| crystal | space group | case | functional | remark | result |
|---|---|---|---|---|---|
| CsErCdTe3 | Cmcm | Fe on Er's site | ML-r²SCAN+rVV10 with HSE06 band edges | further charges may be stable; 4f levels left out | (0/−1) thermodynamic transition level above the valence band edge 0.68 eV |
| amorphous As38Te50Se12 | - | - | ML-r²SCAN+rVV10 | a learned potential made the glass | mass density ρm 5.25 g/cm³ |
| Y3Co2In | #123 | (201)-oriented surface | ML-r²SCAN | - | work function Φ 3.32 eV |
| Ga3HgSb6As2 | #2 | - | ML-r²SCAN and r²SCAN+rVV10 | - | ε(0) 18.6 |
| Hf6ZrAl3Co4Ni | #164 | (0001)-oriented surface | ML-r²SCAN | - | work function Φ 3.52 eV |
| La2Si3BiPd12Au7 | #12 | - | ML-r²SCAN | - | shear modulus G 32.6 GPa |
| FeIr5Al6 | Cmmm | (132) surface | ML-r²SCAN | - | work function Φ 5.02 eV |
| LiF | Fm-3m | (100) surface | ML-r²SCAN+rVV10 | - | ionization potential 8.05 eV |